# Values estimated by a neural network for materials that may not exist (not calculations)

| Compound | Symmetry | Functional | Remark | Result |
|---|---|---|---|---|
| Co50Al33P17 glass | - | ML-DFT-r2SCAN | a learned potential made the glass | density ρ 6.1 g/cc |
| Nb4Rh3Al | I-4m2, No. 119 | ML-DFT-r2SCAN | - | predicted band-gap energy 0.0 eV |
| La2Mg16Ru | R3m | ML-DFT-r2SCAN | - | predicted band-gap energy 0.0 eV |
| Y3Mg5 (131) surface | Cmmm, No. 65 | ML-DFT-r2SCAN | - | work function 3.6 eV |
| CrMoP3O11 (221) surface | C2, No. 5 | ML-r2SCAN+U | - | surface energy 1.0 J m⁻² |
| CuC6N6H4O2 homobilayer | - | ML-r2SCAN+rVV10 | this method failed a lab check | work of adhesion 0.26 J m⁻² |
| Ba2SrIn2O6 | I4/mmm, No. 139 | ML-r2SCAN+U | - | electron effective mass m* 0.4 m0 |
| amorphous HfO2-SrO-ZrO2 (molar ratio 43:40:17) | - | ML-r2SCAN+rVV10 | a learned potential made the glass | density ρ 6.6 g/cc |
| Ba7SnP10Au2S18 | I222, No. 23 | ML-r2SCAN+rVV10 | - | electron effective mass m* 1.2 m0 |
| amorphous S78P17Ge5 | - | ML-r2SCAN+rVV10 | a learned potential made the glass | Young's modulus E 11 GPa |
| Tc in the Cu matrix (T = 900 K) | - | ML-DFT-r2SCAN | - | free energy of grain boundary segregation -0.3 eV |
| CaLu2ZrTeS5 | Cm, No. 8 | ML-DFT-r2SCAN | - | elastic shear modulus 25 GPa |